Surrogate-model predictions

We ran surrogate r2SCAN+rVV10 on cubic HoTl(100) deposited on fcc Pt(111) and found that its ideal work of separation is 4.91 J/m2.
We ran surrogate r2SCAN+rVV10 on orthorhombic YGe₃(001) deposited on trigonal Ac₂O₃(0001) (remark: this method failed a lab check: work of separation) and found that its ideal work of separation is 1.47 J/m2.
We ran surrogate r2SCAN+rVV10 on hexagonal ScB₂(11-20) deposited on tetragonal BiOI(001) (remark: this method failed a lab check: work of separation) and found that its ideal work of separation is 0.53 J/m2.
When V(110) on Ga2O3(010) (β-gallia structure) is calculated with surrogate r2SCAN+rVV10 (remark: this method failed a lab check: a work of adhesion's change between two substrates), the ideal work of separation is 3.91 J/m2.
We ran surrogate r2SCAN+rVV10 on L21 Co₂FeAl(110) deposited on hcp Er(10-10) and found that its ideal work of separation is 3.41 J/m2.
We ran surrogate r2SCAN+rVV10 on D03 Fe₃Al(100) deposited on cubic V₃Si(100) and found that its ideal work of separation is 4.49 J/m2.
When orthorhombic ScGe(001) deposited on fluorite CaF₂(111) is calculated with surrogate r2SCAN+rVV10 (remark: this method failed a lab check: work of separation), the ideal work of separation is 0.74 J/m2.
We ran surrogate r2SCAN+rVV10 on the interface between Pb(001) and BN(110) (zinc blende structure) (remark: this method failed its lab check) and found that its ideal work of separation is 0.59 J/m2.
We ran surrogate r2SCAN+rVV10 on monoclinic HfZrO₄(001) [ferroelectric hafnia (100)] deposited on rhombohedral Fe₂O₃(10-11) and found that its ideal work of separation is 1.89 J/m2.
We ran surrogate r2SCAN+rVV10 on orthorhombic Nb₃B₄(001) deposited on orthorhombic YCuS₂(100) (remark: this method failed a lab check: work of separation) and found that its ideal work of separation is 1.65 J/m2.
We ran surrogate r2SCAN+rVV10 on hexagonal Ho(10-11) deposited on cubic VN(100) and found that its ideal work of separation is 2.75 J/m2.
When orthorhombic Nb₃B₄(001) deposited on rhombohedral TlSbTe₂(0001) is calculated with surrogate r2SCAN+rVV10 (remark: this method failed a lab check: work of separation), the ideal work of separation is 1.02 J/m2.